Estimated by a model fitted to DFT

- YGe₃(010)/monoclinic Al₂O₃(100): ML-predicted r²SCAN+rVV10 (remark: this method failed a lab check: work of separation) work of separation W_sep 0.92 J/m²
- GdScO₃(100)/CaTiO₃(100): ML-predicted r²SCAN+rVV10 work of separation W_sep 3.07 J/m²
- TaO₂(110)/Bi₂O₃(010): ML-predicted r²SCAN+rVV10 (remark: this method failed a lab check: work of separation) work of separation W_sep 1.49 J/m²
- Ta(110)/LaMg(110): ML-predicted r²SCAN+rVV10 work of separation W_sep 2.61 J/m²
- IrP₃(110)/NaCl(110): ML-predicted r²SCAN+rVV10 work of separation W_sep 0.85 J/m²
- hexagonal NbN(10-12)/Cs(100): ML-predicted r²SCAN+rVV10 work of separation W_sep 0.99 J/m²
- TaTe₂(20-1)/Sm(0001): ML-predicted r²SCAN+rVV10 work of separation W_sep 1.97 J/m²
- Pd(111)/Ba₂TiSi₂O₈(100): ML-predicted r²SCAN+rVV10 (remark: this method failed a lab check: work of separation) work of separation W_sep 0.86 J/m²
- Cu₂CdSnS₄(001)/tetragonal ZrO₂(001): ML-predicted r²SCAN+rVV10 work of separation W_sep 0.38 J/m²
- Ir(001)/Si-terminated CoSi(111): ML-predicted r²SCAN+rVV10 (remark: this method has passed no lab check, and failed one on pairs that react) work of separation W_sep 5.02 J/m²
- Fe₃O₄(111)/Pd₂B(101): ML-predicted r²SCAN+rVV10 work of separation W_sep 2.01 J/m²
- KAgO(110)/Ag₂BaSnSe₄(010): ML-predicted r²SCAN+rVV10 work of separation W_sep 0.34 J/m²